# ML estimates for known or invented materials

crystal & symmetry & method & shear modulus of elasticity [GPa] \\
\hline
AgKTlGaS3Se & P1 & ML-r²SCAN & 10.9 \\